Machine-learning estimates, not calculations

Q: What does ML-estimated r²SCAN+rVV10 give for cubic Ge(111)/tetragonal Sr4As2O(001)?
A: The work of separation per unit area is 1.01 J/m2.